Predictions of a model fitted to DFT for known or invented materials (not calculations).

compound, space group, case, method, remark, result
FeOBr, Pca21, -, ML-r2SCAN+U, -, bulk modulus B_0 16 GPa
TaS2Cl2, #2, -, ML-r2SCAN+rVV10, -, "κ_L (avg., isotopically pure, 300 K, r2SCAN-BTE) 7 W/m·K"
Sc5Y5Li2S8, #75, -, ML-r2SCAN, -, bulk modulus B_0 83 GPa
ZnRu deposited on a-Al2O3, -, -, ML-r2SCAN, a learned potential made the glass, rigid work of separation 1.0 J m⁻²
Ta (100) on AcOBr (001), -, -, ML-r2SCAN+rVV10, this method failed a lab check, work of separation 0.6 J m⁻²
F-43m GaN(100) on I-42d AgGaS2(110), -, -, ML-r2SCAN+rVV10, this method failed a lab check, work of separation 2.2 J m⁻²
BaNi3As3, Pm-3n, (110) surface, ML-r2SCAN, -, work function φ 3.6 eV
two-layer PtBr2 slab, -, -, ML-r2SCAN+rVV10, this method failed a lab check, work of separation 0.27 J m⁻²
NbAu2Ga3, Pmc21, -, ML-r2SCAN, -, G-modulus 48 GPa
"InxGa1−xAs (x = 0.1875)/Al0.25Ga0.75As0.875P0.125 heterojunction, strained to GaAs (110)", -, -, ML-HSE06+SOC, this method failed a lab check, E_v(In0.1875Ga0.8125As) - E_v(Al0.25Ga0.75As0.875P0.125) 0.3 eV
"In0.1875Al0.3125Ga0.5Sb/InAs heterojunction, strained to Al0.875Ga0.125Sb (001)", -, -, ML-HSE06+SOC, this method failed a lab check, E_v(In0.1875Al0.3125Ga0.5Sb) - E_v(InAs) 0.4 eV
GaPdIrZr, #75, -, ML-r2SCAN, -, plasma frequency 2.8 eV
amorphous W23Ge30Te16Se31, -, -, ML-r2SCAN+rVV10, a learned potential made the glass, mass density 6.9 g/cc
1L PtSe2 supported on Sn (100), -, -, ML-r2SCAN+rVV10, -, unrelaxed W_sep 0.5 J m⁻²
AgGaAlMnSc4, #123, -, ML-r2SCAN, -, plasma frequency 3.5 eV
As dissolved in Ru at 400 K, -, -, ML-r2SCAN, -, free energy of grain boundary segregation -1.0 eV
AlInSnMo, Amm2, (001) surface, ML-r2SCAN, -, surface energy γ 0.9 J m⁻²
amorphous Si84C16 at 2.656 g/cm³, -, -, ML-r2SCAN+rVV10, a learned potential made the glass, ΔE_form 0.3 eV/atom
Y5CTe5, #12, -, ML-r2SCAN+rVV10, -, estimated energy band gap 0.0 eV
Re(0001) on NaTaO3(010) (orthorhombic perovskite structure), -, -, ML-r2SCAN+rVV10 with HSE06 band edges, -, Φ_Bn 0.3 eV
amorphous Zr0.62Hf0.38OxNy (N/(N+O) = 0.1), -, -, ML-r2SCAN, a learned potential made the glass, ε(0) 23
bilayer MnTe2, -, -, ML-r2SCAN+rVV10, this method failed a lab check, work of separation 0.38 J m⁻²
BeS (110) contacted by TaMoN (001), -, -, ML-r2SCAN+rVV10 with HSE06 band edges, this method failed a lab check, Φ_Bn 1.2 eV
bismuth phosphate, #62, -, ML-r2SCAN+D4, -, G-modulus 41 GPa
RhCsH4, #15, Cs monovacancy, ML-HSE06, further charges may be stable, (1+/0) charge transition level above the VBM 0.5 eV
OsTe16S7O56, Pm, -, ML-r2SCAN, -, optical dielectric constant calculated with r2SCAN 4.2
Mg8Tl2Co9Sn6Ru3, P1, (1-10) surface, ML-r2SCAN, -, work function φ 3.9 eV
β-tungsten, -, isolated Cu solute atom, ML-r2SCAN, -, enthalpy of solution from the pure element 1.2 eV
ZnRb2Si4, #115, (100) face, ML-r2SCAN, -, ionization potential 2.9 eV
FeOsSi2, P21, -, "ML-r2SCAN, quasi-harmonic to first order", -, r2SCAN-calculated average linear thermal expansivity at T = 300 K 8 10⁻⁶/K
C7H6BNO2, P-1, (201) surface, an ML model of the study of adsorption in HSE06+D4 (starting from r2SCAN's structures), -, CO adsorption energy (HSE06+D4) -0.3 eV
GaP/a-Si0.7Hf0.3O1.71N0.19 interface, -, -, ML-r2SCAN with hybrid band edges, a learned potential made the glass; this method failed a lab check, E_c(Si0.7Hf0.3O1.71N0.19) - E_c(GaP) 2.6 eV